# Surrogate-model predictions (not calculations)

ML-r²SCAN+rVV10 predicts that ordered Sn₀.₇₅Ge₀.₂₅Se₂ in Fdd2 has a vibrational free energy (50 K) of 24.8 meV/atom.

ML-r2SCAN meta-GGA predicts that Na₆CaIn₂Cu₂S₁₄ in Cm has a vibrational free energy (50 K) of 34.9 meV/atom.

ML-r2SCAN meta-GGA gives Cu₂GeSe₃ in Cmc2₁ a vibrational free energy (50 K) of 26.7 meV/atom.

ML-r2SCAN meta-GGA gives F₅ZnSe in P4/mmm a vibrational free energy (50 K) of 45.4 meV/atom.

ML-r2SCAN meta-GGA gives LiLaAs4N8 in Pnma a vibrational free energy (50 K) of 81.4 meV/atom.

ML-r2SCAN meta-GGA predicts that HgBeSe₂ in Pna2₁ has a vibrational free energy (50 K) of 36.0 meV/atom.

ML-r2SCAN meta-GGA gives MgPdCuIn in F4̄3m a vibrational free energy (50 K) of 25.5 meV/atom.

ML-r2SCAN meta-GGA predicts that SrCuO2 in Cmcm has a vibrational free energy (50 K) of 52.0 meV/atom.